trigonal SrSnUO$_6$ in P312 by ML-r²SCAN => combined IR intensity of all vibrational modes 7037 km/mol
Rb2MnV2O7 in P-421m by ML-r2SCAN+U and HSE06 => maximum longitudinal piezoelectric voltage coefficient g$_{33}$* 27 mV m/N